Learned estimates of DFT results for materials that may not exist (not calculations)

TaCo2Cu(1 1 1) slab in Fm-3m / ML-r2SCAN / half the trace of the surface stress tensor (tensile positive): 2.26 N/m